Approximate values: calculated results with some random noise added.

The table lists the approximate dielectric-dependent hybrid with spin–orbit coupling valence band offset of CaSnO<sub>3</sub> with respect to La<sub>0.5</sub>Y<sub>0.5</sub>ScO<sub>3</sub> for the interface of CaSnO<sub>3</sub> with La<sub>x</sub>Y<sub>1−x</sub>ScO<sub>3</sub> (x = 0.5), (001) orientation, at the in-plane lattice constant of CaSnO<sub>3</sub> as about -1.1 eV.
If approximate dielectric-dependent hybrid with spin–orbit coupling is used for Na0.5Ag0.5NbO3/LaGa0.5In0.5O3 on KTa0.25Nb0.75O3(001), the resulting valence band offset of Na<sub>0.5</sub>Ag<sub>0.5</sub>NbO<sub>3</sub> with respect to LaGa<sub>0.5</sub>In<sub>0.5</sub>O<sub>3</sub> is 0.7 eV.
Method: approximate HSE06 with spin–orbit coupling; property: valence band offset of GaAs<sub>0.875</sub>P<sub>0.125</sub> with respect to GaAs; structure: GaAs0.875P0.125/GaAs on GaAs(001); value: -0.24 eV.
If you need the valence band offset of In<sub>0.6875</sub>Ga<sub>0.3125</sub>As<sub>0.8125</sub>P<sub>0.1875</sub> with respect to InP for the interface of In<sub>0.6875</sub>Ga<sub>0.3125</sub>As<sub>0.8125</sub>P<sub>0.1875</sub> with InP, (001) orientation, at the in-plane lattice constant of InP, approximate HSE06 with spin–orbit coupling gives 0.3 eV.
Method: approximate dielectric-dependent hybrid with spin–orbit coupling; property: valence band offset of SrZr<sub>0.25</sub>Hf<sub>0.75</sub>O<sub>3</sub> with respect to BiSc<sub>0.75</sub>In<sub>0.25</sub>O<sub>3</sub>; structure: SrZr0.25Hf0.75O3/BiSc0.75In0.25O3 on SrZr0.25Hf0.75O3(001); value: about -1.23 eV.
Modelling YGa0.75Lu0.25O3/La0.5Y0.5ScO3 on SrTiO3(001) with approximate dielectric-dependent hybrid with spin–orbit coupling, one finds that the valence band offset of YGa<sub>0.75</sub>Lu<sub>0.25</sub>O<sub>3</sub> with respect to La<sub>0.5</sub>Y<sub>0.5</sub>ScO<sub>3</sub> is -0.12 eV.
We consider the interface of GaAs with In<sub>x</sub>Al<sub>1−x</sub>As (x = 0.125), (001) orientation, at the in-plane lattice constant of GaAs, for which the approximate HSE06 with spin–orbit coupling valence band offset of GaAs with respect to In<sub>0.125</sub>Al<sub>0.875</sub>As is about 0.51 eV.
Approximate HSE06 with spin–orbit coupling predicts the valence band offset of Al<sub>0.4375</sub>Ga<sub>0.5625</sub>N with respect to In<sub>0.0625</sub>Al<sub>0.9375</sub>N for Al0.4375Ga0.5625N/In0.0625Al0.9375N on AlN(0001) (remark: this method failed a lab check: barrier for holes) to be 0.14 eV.
Using approximate HSE06 with spin–orbit coupling, we find that the valence band offset of In<sub>0.625</sub>Ga<sub>0.375</sub>As<sub>0.75</sub>P<sub>0.25</sub> with respect to InP for the interface of In<sub>0.625</sub>Ga<sub>0.375</sub>As<sub>0.75</sub>P<sub>0.25</sub> with InP, (001) orientation, at the in-plane lattice constant of InP is about 0.44 eV.
For the interface of Sr<sub>x</sub>Pb<sub>1−x</sub>HfO<sub>3</sub> (x = 0.5) with PbZrO<sub>3</sub>, (001) orientation, at the in-plane lattice constant of PbZrO<sub>3</sub>, the approximate dielectric-dependent hybrid with spin–orbit coupling valence band offset of Sr<sub>0.5</sub>Pb<sub>0.5</sub>HfO<sub>3</sub> with respect to PbZrO<sub>3</sub> is about -0.31 eV.
For the interface of β-(Al<sub>x</sub>Ga<sub>1−x</sub>)<sub>2</sub>O<sub>3</sub> (x = 0.625) with β-(Al<sub>x</sub>Ga<sub>1−x</sub>)<sub>2</sub>O<sub>3</sub> (x = 0.375), (001) orientation, at the in-plane lattice constant of β-Al<sub>1.25</sub>Ga<sub>0.75</sub>O<sub>3</sub> (remark: this method failed a lab check: barrier for holes), the valence band offset of β-Al<sub>1.25</sub>Ga<sub>0.75</sub>O<sub>3</sub> with respect to β-Al<sub>0.75</sub>Ga<sub>1.25</sub>O<sub>3</sub> at the approximate dielectric-dependent hybrid with spin–orbit coupling level of theory is about -0.1 eV.
We report the approximate HSE06 with spin–orbit coupling valence band offset of Zn<sub>0.75</sub>Mg<sub>0.25</sub>Te with respect to CdS<sub>0.6875</sub>Te<sub>0.3125</sub> for the interface of Zn<sub>x</sub>Mg<sub>1−x</sub>Te (x = 0.75) with CdS<sub>1−x</sub>Te<sub>x</sub> (x = 0.3125), (001) orientation, at the in-plane lattice constant of GaSb as 0.36 eV.
The entry for the interface of In<sub>x</sub>Al<sub>1−x</sub>As (x = 0.625) with In<sub>x</sub>Ga<sub>1−x</sub>P (x = 0.8125), (001) orientation, at the in-plane lattice constant of InP records the approximate HSE06 with spin–orbit coupling valence band offset of In<sub>0.625</sub>Al<sub>0.375</sub>As with respect to In<sub>0.8125</sub>Ga<sub>0.1875</sub>P as 0.0 eV.
The predicted valence band offset of Si<sub>0.71875</sub>Ge<sub>0.28125</sub> with respect to Ge for the interface of Si<sub>1−x</sub>Ge<sub>x</sub> (x = 0.28125) with Ge, (110) orientation, at the in-plane lattice constant of Si<sub>0.5</sub>Ge<sub>0.5</sub>, using approximate HSE06 with spin–orbit coupling, is -0.77 eV.
Next is the interface of Si<sub>1−x</sub>Sn<sub>x</sub> (x = 0.09375) with Si<sub>1−x</sub>Ge<sub>x</sub> (x = 0.1875), (001) orientation, at the in-plane lattice constant of Si<sub>0.5</sub>Ge<sub>0.5</sub>, where approximate HSE06 with spin–orbit coupling puts the valence band offset of Si<sub>0.90625</sub>Sn<sub>0.09375</sub> with respect to Si<sub>0.8125</sub>Ge<sub>0.1875</sub> at 0.20 eV.
The table lists the approximate HSE06 with spin–orbit coupling valence band offset of GaSb with respect to InAs<sub>0.75</sub>Sb<sub>0.25</sub> for GaSb/InAs0.75Sb0.25 on GaSb(001) as about 0.6 eV.
